Machine-learning estimates, not calculations

wurtzite GaN in P63mc, vacancy of Ga next to interstitial N by ML-predicted HSE06 hybrid DFT => binding energy ((V_Ga-N_i) (q = -1) from V_Ga (q = -2) + N_i (q = +1), positive if bound) 3.82 eV
gallium arsenide, Si-on-Ga substitution paired with a La-on-Ga substitution (Si_Ga–La_Ga) by ML-estimated HSE06 hybrid DFT => binding energy (Fermi energy at the valence band edge, positive if bound) 0.13 eV
rutile SnO2 in P42/mnm, Al on Sn's site next to Ti on Sn's site by ML-estimated HSE06 hybrid DFT => binding energy ((Al_Sn-Ti_Sn) (q = 0) from Al_Sn (q = 0) + Ti_Sn (q = 0), positive if bound) 0.26 eV
alpha-alumina in R-3c, #167, Y-on-Al substitution paired with an As-on-O substitution (Y_Al–As_O) by ML-HSE06 hybrid DFT => binding energy ((As_O-Y_Al) (q = +3) from As_O (q = +3) + Y_Al (q = 0), positive if bound) 0.97 eV
monoclinic hafnium oxide, P-on-O substitution paired with a Ca-on-Hf substitution (P_O–Ca_Hf) by ML-HSE06 hybrid DFT => binding energy (neutral defects, positive if bound) 4.13 eV
alpha-quartz SiO2 in P3221, interstitial Cr next to interstitial K by ML-predicted HSE06 hybrid DFT => binding energy ((Cr_i-K_i) (q = +1) from Cr_i (q = 0) + K_i (q = +1), positive if bound) 0.5 eV
2H-molybdenum disulfide, Mo vacancy paired with an Y-on-Mo substitution (V_Mo–Y_Mo) by ML-HSE06 hybrid DFT => binding energy ((Y_Mo-V_Mo) (q = -3) from Y_Mo (q = -2) + V_Mo (q = -1), positive if bound) 0.81 eV
InGaZnO4 in P2/m, Al on Ga's site next to Na on Ga's site, an ordered alloy by surrogate HSE06 hybrid DFT => binding energy ((Al_Ga-Na_Ga) (q = 0) from Al_Ga (q = 0) + Na_Ga (q = 0), positive if bound) 0.12 eV
silicon, interstitial Si paired with a substitutional Fe atom (Si_i–Fe_Si) by estimated HSE06 hybrid DFT => binding energy ((Fe_Si-Si_i) (q = -1) from Fe_Si (q = 0) + Si_i (q = -1), positive if bound) 1.63 eV
β-Ga2O3 in C2/m, Na on Ga's site next to interstitial Na by ML-HSE06 hybrid DFT => binding energy (Fermi energy at the conduction band edge, positive if bound) 1.33 eV